Estimates for ideal, clean interfaces

face-centered cubic Al(100)/face-centered cubic Au(110) was studied in ML-estimated r2SCAN+rVV10, where its work of separation W_sep equals 2.81 J m⁻². Within ML-estimated r2SCAN+rVV10, L12-ordered CuAu3(100)/tetragonal Fe2B(101) is found to have a work of separation W_sep of 3.27 J m⁻². cubic TbHg(111)/rhombohedral Ba3Nb2O8(0001) was studied in ML-estimated r2SCAN+rVV10 (remark: this method failed a lab check: work of separation), where its work of separation W_sep equals 1.08 J m⁻². Within ML-estimated r2SCAN+rVV10, P4/mmm FePt(001) on I4/mmm Pt2Si(100) is found to have a work of separation W_sep of 3.88 J m⁻². the Ir(001)–MoSi2(110) interface was studied in ML-estimated r2SCAN+rVV10 (remark: this method has passed no lab check, and failed one on pairs that react), where its work of separation W_sep equals 5.3 J m⁻². Within ML-estimated r2SCAN+rVV10, cubic Ba3SnO(100)/cubic Li2Te(111) (remark: this method failed a lab check: work of separation) is found to have a work of separation W_sep of 0.87 J m⁻². tetragonal PdHg(101)/rhombohedral RbTbSe2(10-14) was studied in ML-estimated r2SCAN+rVV10 (remark: this method failed a lab check: work of separation), where its work of separation W_sep equals 0.7 J m⁻². Within ML-estimated r2SCAN+rVV10, tetragonal NbRu(110)/rhombohedral RbHoS2(10-11) (remark: this method failed a lab check: work of separation) is found to have a work of separation W_sep of 1.29 J m⁻². Within ML-estimated r2SCAN+rVV10, cubic Ir(111)/tetragonal WSi2(101) is found to have a work of separation W_sep of 4.83 J m⁻². Within ML-estimated r2SCAN+rVV10, hexagonal MoSe2(0001)/hexagonal Na3As(0001) is found to have a work of separation W_sep of 0.4 J m⁻². Within ML-estimated r2SCAN+rVV10, cubic TiN(100)/pyrite-type PtAs2(100) (remark: this method failed a lab check: work of separation) is found to have a work of separation W_sep of 1.68 J m⁻². Within ML-estimated r2SCAN+rVV10, orthorhombic Bi2SiO5(100)/hexagonal WS2(0001) is found to have a work of separation W_sep of 0.26 J m⁻².